# Predictions of a model fitted to DFT for real and hypothetical materials (not first-principles results)

Calculations on RbPbIBr2 (P4/mbm) with ML-r2SCAN+rVV10 yield a predicted minimum direct band gap with spin-orbit coupling of 1.04 eV.

With ML-DFT-r2SCAN, we obtain for tetragonal ScPt2 (I4/mmm, tetragonal) a Fermi velocity vF (rms) of 6.58 ×10⁵ m/s.

With ML-r2SCAN+U, we obtain for monoclinic Sr3UO6 (tristrontium uranate) (P2_1/c, monoclinic) an energy offset of the next same-spin conduction band of 0.00 eV.

With ML-r2SCAN+rVV10, we obtain for triclinic NaCdSn3As4 (P-1, triclinic) a vibrational contribution to the free energy at 200 K of -10.4 meV/atom.